# Values estimated by a neural network for materials that may not exist (not calculations)

Task: estimate the ML-r2SCAN+D3 result for amorphous Si12Ge6Se82 (remark: a learned potential made the glass).
Answer: E_form -0.14 eV atom⁻¹

Task: estimate the ML-r2SCAN+D3 result for amorphous Sb21Si5Se63S11 (remark: a learned potential made the glass).
Answer: E_form -0.13 eV atom⁻¹

Task: estimate the ML-r2SCAN result for melt-quenched amorphous strontium silicon titanium oxide (Sr0.79Si0.17Ti0.04O1.21) (remark: a learned potential made the glass).
Answer: E_form -3.05 eV atom⁻¹

Q: What does ML-r2SCAN+D3 give for melt-quenched amorphous Se-Ge-As (37 at.% Ge and 17 at.% As, balance Se) (remark: a learned potential made the glass)?
A: The E_form is -0.08 eV atom⁻¹.

Q: What does ML-r2SCAN give for melt-quenched amorphous SiLaON (25.5 at.% Si, 13.1 at.% La, 43 at.% O and 18.4 at.% N) (remark: a learned potential made the glass)?
A: The E_form is -2.61 eV atom⁻¹.

Q: What does ML-r2SCAN give for amorphous Ge74Mg26 oxynitride with 24% N (remark: a learned potential made the glass)?
A: The E_form is -1.88 eV atom⁻¹.

Q: What does ML-r2SCAN+D3 give for melt-quenched amorphous Si-Se (27 at.% Se, balance Si) (remark: a learned potential made the glass)?
A: The E_form is -0.28 eV atom⁻¹.

Task: estimate the ML-r2SCAN+D3 result for melt-quenched amorphous Se-Ge-As (26 at.% Ge and 15 at.% As, balance Se) (remark: a learned potential made the glass).
Answer: E_form -0.12 eV atom⁻¹

Q: What does ML-r2SCAN+D3 give for melt-quenched amorphous Sb-Te-Ge (31 at.% Te and 16 at.% Ge, balance Sb) (remark: a learned potential made the glass)?
A: The E_form is 0.04 eV atom⁻¹.

Task: estimate the ML-r2SCAN+D3 result for melt-quenched amorphous Se-S-As-Si (22 at.% S, 10 at.% As and 10 at.% Si, balance Se) (remark: a learned potential made the glass).
Answer: E_form -0.12 eV atom⁻¹

Q: What does ML-r2SCAN+D3 give for melt-quenched amorphous Ge-Se-Si-Te-Sb (32 at.% Se, 10 at.% Si, 9 at.% Te and 8 at.% Sb, balance Ge) (remark: a learned potential made the glass)?
A: The E_form is -0.05 eV atom⁻¹.

Task: estimate the ML-r2SCAN result for melt-quenched amorphous strontium silicon aluminum oxide (Si/(Sr+Si+Al) = 0.32, Al/(Sr+Si+Al) = 0.2) (remark: a learned potential made the glass).
Answer: E_form -3.19 eV atom⁻¹

Task: estimate the ML-r2SCAN+D3 result for melt-quenched amorphous S-Ge-Sb-Si (27 at.% Ge, 21 at.% Sb and 11 at.% Si, balance S) (remark: a learned potential made the glass).
Answer: E_form -0.22 eV atom⁻¹

Q: What does ML-r2SCAN+D3 give for amorphous Ga8Ge10Si12S70 (remark: a learned potential made the glass)?
A: The E_form is -0.42 eV atom⁻¹.

Q: What does ML-r2SCAN give for melt-quenched amorphous gallium scandium lanthanum oxide (Ga0.63Sc0.26La0.11O1.5) (remark: a learned potential made the glass)?
A: The E_form is -2.74 eV atom⁻¹.

Task: estimate the ML-r2SCAN result for melt-quenched amorphous SiScTiON (20.1 at.% Si, 15.2 at.% Sc, 2.7 at.% Ti, 49.7 at.% O and 12.4 at.% N) (remark: a learned potential made the glass).
Answer: E_form -2.81 eV atom⁻¹